MgZn4O5 (P3m1), F on O's site by ML-hybrid DFT (HSE06) (remark: further charges may be stable) => (0/+) charge transition level above the VBM 2.70 eV